LaPtGe3 in I4mm; ML-DFT (r2SCAN); avg. Im ε_inter for λ from 800 to 2500 nm 30.8
Pd2Co2P in Ccc2; ML-DFT (r2SCAN); avg. Im ε_inter for λ from 800 to 2500 nm 43.9
In2Te in Fmmm; ML-DFT (r2SCAN); avg. Im ε_inter for λ from 800 to 2500 nm 31.3
Zn7Cu9Si3Ge2 in P-3m1; ML-DFT (r2SCAN); avg. Im ε_inter for λ from 800 to 2500 nm 40.1